{"compound": "bilayer Mg3Ge4O10(OH)2", "method": "ML-r2SCAN+rVV10", "remark": "this method failed a lab check", "work of separation [J/m²]": 0.316}
{"compound": "bilayer Ti2PTe2", "method": "ML-r2SCAN+rVV10", "remark": "this method failed a lab check", "work of separation [J/m²]": 0.371}
{"compound": "bilayer NbS2I2", "method": "ML-r2SCAN+rVV10", "remark": "this method failed a lab check", "work of separation [J/m²]": 0.225}
{"compound": "bilayer Na2Sn(OH)6", "method": "ML-r2SCAN+rVV10", "remark": "this method failed a lab check", "work of separation [J/m²]": 0.434}
{"compound": "bilayer PdS2", "method": "ML-r2SCAN+rVV10", "remark": "this method failed a lab check", "work of separation [J/m²]": 0.400}
{"compound": "bilayer Ni2SbSe2", "method": "ML-r2SCAN+rVV10", "remark": "this method failed a lab check", "work of separation [J/m²]": 0.492}
{"compound": "bilayer TaTiS4", "method": "ML-r2SCAN+rVV10", "remark": "this method failed a lab check", "work of separation [J/m²]": 0.339}
{"compound": "bilayer Sb2S3", "method": "ML-r2SCAN+rVV10", "remark": "this method failed a lab check", "work of separation [J/m²]": 0.291}